Learned estimates of DFT results for possibly hypothetical materials (not simulated directly).

Calculations on the (001) surface of La2GaAg3Te2S4 (I222) (from the bulk band edges) with ML-r2SCAN yield an IP of 5.0 eV.
Calculations on the (100) surface of SnV4S8 (F-43m) (from the bulk band edges) with ML-r2SCAN yield an IP of 5.4 eV.
With ML-r2SCAN+rVV10, we obtain for rhombohedral NaBBr4 (11-20) (R3c, #161) (from the bulk band edges) an IP of 7.3 eV.
Calculations on a (110)-oriented monoclinic Be$_{4}$Hg$_{4}$Te$_{7}$S surface (Cm, No. 8) (from the bulk band edges) with ML-HSE06 yield an IP of 5.4 eV.
Calculations on a (114)-oriented tetragonal KAuO surface (I4/mmm, No. 139) (from the bulk band edges) with ML-HSE06 yield an IP of 4.5 eV.
With ML-r2SCAN, we obtain for the (20-1) surface of SrV2TeO8 (C2/m) (from the bulk band edges) an IP of 6.6 eV.
With ML-HSE06, we obtain for a (001)-oriented tetragonal Mg$_{3}$BeTe$_{4}$ surface (I$\bar{4}$2m, No. 121) (from the bulk band edges) an IP of 6.8 eV.
Calculations on a (11$\bar{2}$0)-oriented rhombohedral ordered Mg$_{0.8}$Zn$_{0.2}$S surface (R3m, No. 160) (from the bulk band edges) with ML-r2SCAN yield an IP of 6.5 eV.
Calculations on a (110)-oriented monoclinic YMoO$_{4}$ surface (C2/c, No. 15) (from the bulk band edges) with ML-HSE06 yield an IP of 3.9 eV.
With ML-HSE06, we obtain for a (10$\bar{1}$4)-oriented rhombohedral LaNaTeO surface (R$\bar{3}$m, No. 166) (from the bulk band edges) an IP of 4.7 eV.
Calculations on the (100) surface of triclinic La$_{2}$SiO$_{4}$(CN$_{2}$) (P$\bar{1}$, No. 2) (from the bulk band edges) with ML-HSE06 yield an IP of 6.2 eV.
Calculations on the (0001) surface of AgMgIrF6 (P-31c) (from the bulk band edges) with ML-r2SCAN yield an IP of 5.4 eV.
With ML-HSE06, we obtain for the (21-30) surface of AlAs (P63mc) (from the bulk band edges) an IP of 5.7 eV.
Calculations on a (01$\bar{1}$8)-oriented rhombohedral TiSiOF$_{6}$ surface (R3m, No. 160) (from the bulk band edges) with ML-r2SCAN+rVV10 yield an IP of 10.6 eV.
With ML-r2SCAN, we obtain for the (010) surface of SnO2 (Pbcn) (from the bulk band edges) an IP of 7.8 eV.
Calculations on the (10-1) surface of Ca2WO5 (C2) (from the bulk band edges) with ML-r2SCAN+U yield an IP of 6.2 eV.